Estimated by a model fitted to DFT

ML-predicted HSE06 run on cubic ZnTe, Ta_Zn-La_Zn complex (remark: shallow levels aren't counted) finished: transition level above valence band (+1/0) = 1.61 eV
surrogate HSE06 run on θ-Al₂O₃, Ti_Al-In_Al complex (remark: shallow levels aren't counted) finished: transition level above valence band (0/-1) = 5.63 eV
surrogate HSE06 run on 4H-SiC, defect pair of a vanadium interstitial and a magnesium-for-silicon substitution (remark: shallow levels aren't counted) finished: transition level above valence band (+2/+1) = 0.15 eV
estimated HSE06 run on diamond (C), Fᵢ-F_C complex (remark: shallow levels aren't counted) finished: transition level above valence band (-1/-2) = 4.79 eV
estimated HSE06 run on ordered Hf₀.₅Zr₀.₅O₂ (Pc), V_Zr-P_Hf complex, chemically ordered alloy (remark: shallow levels aren't counted) finished: transition level above valence band (+1/0) = 1.34 eV
estimated HSE06 run on cubic GaAs, Cuᵢ-O_As complex (remark: shallow levels aren't counted) finished: transition level above valence band (+2/0) = 0.43 eV
ML-HSE06 run on monoclinic ZrO₂ (P2₁/c), Fᵢ-Mn_Zr complex (remark: shallow levels aren't counted) finished: transition level above valence band (0/-1) = 1.6 eV
estimated HSE06 run on β-Si₃N₄, V_N-Li_Si complex (remark: shallow levels aren't counted) finished: transition level above valence band (-2/-4) = 5.23 eV
ML-HSE06 run on wurtzite ZnO (P63mc), interstitial Li next to interstitial Mn (remark: shallow levels aren't counted) finished: transition level above valence band (+3/+2) = 1.08 eV
ML-predicted HSE06 run on zinc-blende Si₀.₅Ge₀.₅, Oᵢ-Zn_Si complex, chemically ordered alloy (remark: shallow levels aren't counted) finished: transition level above valence band (-1/-2) = 0.54 eV
ML-estimated HSE06 run on rutile SnO2 (P42/mnm), Te on O's site next to Zn on Sn's site (remark: shallow levels aren't counted) finished: transition level above valence band (0/-1) = 2.12 eV
surrogate HSE06 run on w-AlN, Feᵢ-Ge_Al complex (remark: shallow levels aren't counted) finished: transition level above valence band (+2/+1) = 2.69 eV
ML-predicted HSE06 run on beta-Ga2O3 (C2/m), Al on Ga's site next to As on O's site (remark: shallow levels aren't counted) finished: transition level above valence band (+5/+3) = 1.07 eV
ML-predicted HSE06 run on wurtzite BeO (P6₃mc), V_O-P_Be complex (remark: shallow levels aren't counted) finished: transition level above valence band (0/-1) = 6.46 eV
ML-HSE06 run on α-SnO, Crᵢ-As_O complex (remark: shallow levels aren't counted) finished: transition level above valence band (+2/+1) = 0.38 eV
estimated HSE06 run on hexagonal La₂O₃ (P3̄m1), Cuᵢ-Sr_La complex (remark: shallow levels aren't counted) finished: transition level above valence band (0/-2) = 4.64 eV
ML-estimated HSE06 run on c-BN, La_B-C_B complex (remark: shallow levels aren't counted) finished: transition level above valence band (+1/-1) = 4.8 eV
ML-HSE06 run on m-HfO₂, Nᵢ-Ca_Hf complex (remark: shallow levels aren't counted) finished: transition level above valence band (-3/-5) = 4.14 eV
ML-predicted HSE06 run on diamond cubic Si (Fd-3m), vacancy of Si next to interstitial Be (remark: shallow levels aren't counted) finished: transition level above valence band (+1/0) = 0.35 eV
estimated HSE06 run on cubic Y₂O₃ (Ia3̄), Beᵢ-Ni_Y complex (remark: shallow levels aren't counted) finished: transition level above valence band (+1/0) = 3.74 eV
ML-predicted HSE06 run on wurtzite GaN (P6₃mc), Niᵢ-S_N complex (remark: shallow levels aren't counted) finished: transition level above valence band (+2/+1) = 1.21 eV
ML-HSE06 run on bixbyite In₂O₃ (Ia3̄), Liᵢ-Na_In complex (remark: shallow levels aren't counted) finished: transition level above valence band (0/-1) = 0.6 eV
ML-estimated HSE06 run on cubic Sc₂O₃, Cᵢ-F_O complex (remark: shallow levels aren't counted) finished: transition level above valence band (+2/+1) = 2.77 eV
ML-HSE06 run on rhombohedral perovskite LaAlO₃, Fe_Al-C_La complex (remark: shallow levels aren't counted) finished: transition level above valence band (0/-2) = 3.54 eV
ML-estimated HSE06 run on diamond-cubic Ge (Fd-3m), N on Ge's site next to interstitial Ni (remark: shallow levels aren't counted) finished: transition level above valence band (+1/-1) = 0.15 eV
ML-estimated HSE06 run on tetragonal SrTiO₃ (I4/mcm), Feᵢ-Sb_Ti complex (remark: shallow levels aren't counted) finished: transition level above valence band (+1/0) = 3.36 eV
ML-predicted HSE06 run on InGaZnO₄ (P2/m), V_Ga-V_Ga complex, chemically ordered alloy (remark: shallow levels aren't counted) finished: transition level above valence band (0/-1) = 1.66 eV
ML-HSE06 run on rock-salt MgO, Feᵢ-V_O complex (remark: shallow levels aren't counted) finished: transition level above valence band (+3/+2) = 1.98 eV
ML-predicted HSE06 run on alpha-quartz SiO2 (P3221), Mg on Si's site next to Te on O's site (remark: shallow levels aren't counted) finished: transition level above valence band (+3/+2) = 1.21 eV
ML-predicted HSE06 run on zinc-blende BAs, Y_B-In_B complex (remark: shallow levels aren't counted) finished: transition level above valence band (+1/0) = 0.01 eV
ML-HSE06 run on zircon (ZrSiO₄), Naᵢ-Lu_Zr complex (remark: shallow levels aren't counted) finished: transition level above valence band (0/-2) = 6.2 eV
ML-estimated HSE06 run on cuprite (Cu₂O), Fᵢ-N_O complex (remark: shallow levels aren't counted) finished: transition level above valence band (+1/0) = 0.13 eV